Output of a DFT surrogate for real and hypothetical materials (not first-principles results)

According to ML-r2SCANh, Y2CSe (R3m) (remark: without LO-TO splitting) has a highest phonon wavenumber at q = 0 (without LO–TO splitting) of 461 1/cm.
According to ML-r2SCAN+rVV10, Sm3BiP2 (samarium bismuth phosphide) (P-3m1) has a plasma energy of 2.44 eV.
According to ML-r2SCAN, Ca2CdZrS5 (Cmc21) has a K0 of 48.4 GPa.
According to ML-r2SCAN+rVV10 with HSE06 band edges, GaS(0001) deposited on RbTbS2(0001) (remark: 4f levels left out) has a VBM of the film relative to the substrate of -1.84 eV.
At the ML-r2SCAN level, amorphous Si56Al38Sc6 oxide (remark: a learned potential made the glass) shows a predicted Eg (with band tails) of 4.42 eV.
According to ML-r2SCAN, Li3PS4 (Pmn21) has a predicted energy gap of 3.23 eV.
According to ML-r2SCAN+rVV10 with HSE06 band edges, the Nb(100)–single-layer HfSe2 interface (remark: this method failed a lab check) has a Schottky barrier Φn of 0.33 eV.
At the ML-r2SCAN+rVV10 with HSE06 band edges level, the NiTe2–single-layer ZrS3 interface (remark: this method failed a lab check) shows a Schottky barrier Φn of 0.19 eV.
According to ML-r2SCAN+rVV10, glassy 57.1In2O3–21.4Nb2O5–21.4ZnO (mol%) (remark: a learned potential made the glass) has an energy of formation ΔEf of -2.10 eV/atom.
According to ML-r2SCAN with HSE06 band edges, the F_S defect in Ag3Cu3P2S8 (P1) (remark: further charges may be stable) has a charge-state transition level (+/0) referenced to the VBM of 1.21 eV.
According to ML-r2SCAN, Ti8Si (titanium silicide) (C2/c) has a room-temperature resistivity of 172 μΩ·cm.
At the ML-r2SCAN level, glassy Ta0.62Mg0.38O0.945N0.657 (remark: a learned potential made the glass) shows a low-frequency dielectric constant of 19.9.
At the ML-r2SCAN+rVV10 level, the neutral Va_Te defect in ScTl3Te6 (scandium thallium telluride) (R3m) (Te-rich) shows a formation energy E_f of 0.63 eV.
At the ML-r2SCAN+rVV10 level, Na2Te(111) on an AgI(100) substrate (remark: this method failed a lab check) shows an ideal work of separation of 0.49 J m⁻².
According to ML-r2SCAN+rVV10 with HSE06 band edges, the graphite–single-layer BiOI interface (remark: this method failed a lab check) has a Schottky barrier Φn of -0.15 eV.
At the ML-r2SCAN level, Sn2P2O7 (P21/c) shows a hole mass of 2.63 mₑ.
According to ML-HSE06 + SOC, a Ga0.75In0.25As/AlSb0.125As0.875 heterostructure on a (001) GaAs0.5Sb0.5 substrate (remark: this method failed a lab check) has a CBM of the second layer relative to the first layer of 0.58 eV.
According to ML-r2SCAN, a (01-15)-oriented surface of Zn3O2 (zinc oxide) (R-3m) has a work function φ of 4.11 eV.
According to ML-r2SCAN, the neutral Va_O defect in Li8SnO6 (lithium tin oxide) (R-3) (O-rich) has a formation energy E_f of 5.30 eV.
At the ML-r2SCAN with HSE06 band edges level, ScIr on GaN(10-10) (remark: this method failed a lab check) shows a Schottky barrier Φn of 0.65 eV.
At the ML-HSE06 level, ScV3O9 (scandium vanadium oxide) (C2/c) shows an electronic part of the relative permittivity (εel) of 3.49.
According to ML-r2SCAN+rVV10 with HSE06 band edges, the Rh(100)–single-layer HfS2 interface (remark: this method failed a lab check) has a Schottky barrier Φn of 0.60 eV.
At the ML-r2SCAN level, intermetallic Ti4Ga5Al2 (Pma2) shows a ΔEf of -0.48 eV/atom.
At the ML-r2SCAN level, a (101)-oriented surface of Be2AlPN4 (I-42m) (from the bulk band edges) shows an E_vac − E_VBM of 6.83 eV.
At the ML-r2SCAN, quasi-harmonic to first order level, intermetallic Ta2Ti6Mn4Ru3 (R-3m) shows a r2SCAN-calculated average linear thermal expansivity at T = 300 K of 7.5 ×10⁻⁶ K⁻¹.
At the ML-r2SCAN level, glassy Si0.42Al0.41Sr0.17O0.881N0.496 (remark: a learned potential made the glass) shows a per-atom formation energy of -2.37 eV/atom.
According to ML-r2SCAN, amorphous SiO2/HfO2 with an oxide layer of 75% Ta and 25% Hg (remark: a learned potential made the glass; this method failed a lab check; the HfO2 is largely crystalline) has a Vt shift of -0.520 V.
According to ML-r2SCAN and r2SCAN+rVV10, ordered W0.25Mo0.75Se2 (P-6m2) has an electronic part of the relative permittivity (εel) of 12.6.
According to ML-r2SCAN+rVV10 with HSE06 band edges, LaSF(001) deposited on AgGaS2(101) has a VBM of the film relative to the substrate of -1.07 eV.
At the ML-r2SCAN with hybrid band edges level, an a-Er0.7Ca0.3O1.35 gate dielectric on single-layer MoS2 (remark: a learned potential made the glass; this method failed a lab check; 4f levels left out) shows a conduction band offset (insulator minus the semiconductor) of 3.35 eV.
According to ML-HSE06 + SOC, a Ge0.5Si0.5/HgSe heterostructure on a (001) ZnSe substrate (remark: this method failed a lab check) has a CBM of the second layer relative to the first layer of -0.97 eV.
At the ML-r2SCAN level, TiSiTc2 (Fm-3m) shows a ΔEf of -0.61 eV/atom.